Values estimated by a neural network.

We ran ML-r2SCAN on the (112) BaNdO11RbV2W surface (P-1) (remark: 4f levels left out) and found that its ionization energy is 6.93 eV.
When the (100) surface of PbY2S4 (I-42d) is calculated with ML-r2SCAN, the ionization energy is 5.22 eV.
We ran ML-r2SCAN on the (010) AgInMg2S4 surface (Cm) and found that its ionization energy is 5.78 eV.
When the (100) O6RhSnTa surface (Cmmm) is calculated with ML-r2SCAN, the ionization energy is 6.14 eV.
When the (210) surface of NaMg2GaTe4 (Pnma) is calculated with ML-r²SCAN+rVV10, the ionization energy is 5.45 eV.
When the (001) Cu3GeO5 surface (Pmma) is calculated with ML-r2SCAN, the ionization energy is 6.29 eV.
When the (011) Br12Ni3Pt3Se6V2 surface (P222) is calculated with ML-r2SCAN, the ionization energy is 5.95 eV.
When the (010) surface of Mo2O5F2 (Cm) is calculated with ML-r2SCAN, the ionization energy is 8.86 eV.
When the (110) surface of NiMn2O4 (P4122) is calculated with ML-r²SCAN+U, the ionization energy is 5.01 eV.
When the (0001) surface of TlYTe2 (R-3m) is calculated with ML-r²SCAN+rVV10, the ionization energy is 3.82 eV.
When the (100) AsIrLa2O6 surface (C2/m) is calculated with ML-r2SCAN, the ionization energy is 3.69 eV.
We ran ML-r2SCAN on the (211) NiO10Ti4 surface (I41/a) and found that its ionization energy is 7.18 eV.